{"compound": "amorphous Y0.84Mg0.16O1.42", "method": "ML-r2SCAN+rVV10", "remark": "a learned potential made the glass", "mass density [g/cm^3]": 4.87}